ML estimates for materials that may not exist

1. C6H20WN2O12 in P-1: ML-r²SCAN+U+rVV10 electron DOS effective mass 13.7 mₑ
2. La₃Cu₂Au in P3̄m1, No. 164: ML-DFT-r2SCAN cohesive energy E_c including the spin-orbit interaction 4.20 eV atom⁻¹
3. HfGe₂Al in P4/mmm, No. 123: ML-DFT-r2SCAN wavelength of the dip in reflectivity 496 nm
4. Cs₄RbCa₂TlF₁₂ in P2, No. 3: ML-DFT-r2SCAN F_vib including zero-point energy at 100 K 25.6 meV/atom